Estimated by a model fitted to DFT

Within surrogate r2SCAN+rVV10, an orthorhombic Pd$_2$B(010)/monoclinic V$_2$O$_5$(001) stack (remark: this method failed a lab check: work of separation) is found to have a work of separation per unit area of 1.29 J m⁻².
a monoclinic Co$_2$Al$_9$(001)/stannite-type Cu$_2$CdSnTe$_4$(001) stack was studied in surrogate r2SCAN+rVV10 (remark: this method failed a lab check: work of separation), where its work of separation per unit area equals 1.33 J m⁻².
Within surrogate r2SCAN+rVV10, Mg(0001) on Ca-ended CaSnO3(010) (orthorhombic perovskite structure) (remark: this method failed a lab check: a work of adhesion's change between two substrates) is found to have an interface separation energy of 1.05 J m⁻².
Within surrogate r2SCAN+rVV10, HfO$_2$(110) (polar orthorhombic hafnia structure) covered by Y(0001) (remark: this method failed a lab check: a work of adhesion's change between two substrates) is found to have an interface separation energy of 2.28 J m⁻².
a cubic Si(111)/cubic CeO$_2$(111) stack was studied in surrogate r2SCAN+rVV10, where its work of separation per unit area equals 3.03 J m⁻².
an orthorhombic AlGaN$_2$(100) [wurtzite (11-20)]/rhombohedral LaAlO$_3$(11$\bar{2}$0) stack was studied in surrogate r2SCAN+rVV10, where its work of separation per unit area equals 2.2 J m⁻².
a β-Mn-type Mo$_3$Al$_2$C(110)/L12 Ni$_3$Si(110) stack was studied in surrogate r2SCAN+rVV10, where its work of separation per unit area equals 4.92 J m⁻².
P63/mmc Dy(10-10) on P-6m2 MoP(10-11) was studied in surrogate r2SCAN+rVV10, where its work of separation per unit area equals 3.49 J m⁻².